formula; symmetry; theory; result
Ni₂CaF₆; #162; ML-r²SCAN0; electronic contribution to the dielectric constant 2.2
PrCl₃O₁₂; #176; ML-DFT (r2SCAN); electronic contribution to the dielectric constant 2.5
NaSc2PS2; P-3m1; ML-hybrid DFT (HSE06); electronic contribution to the dielectric constant 7.6
ReGd₁₄SbS₇O₁₉; #2; ML-DFT (r2SCAN); high-frequency dielectric constant ε∞ (r2SCAN) 5.5
Sr₁₇As₈O₅; #224; ML-DFT (r2SCAN); electronic contribution to the dielectric constant 6.8
Rb3Sr2Te3Cl2F17; Cc; ML-hybrid DFT (HSE06); electronic contribution to the dielectric constant 2.3
Ti₃PtSr₄O₁₂; #2; ML-hybrid DFT (HSE06); electronic contribution to the dielectric constant 5.4
HgCuSeI; #50; ML-hybrid DFT (HSE06); electronic contribution to the dielectric constant 6.4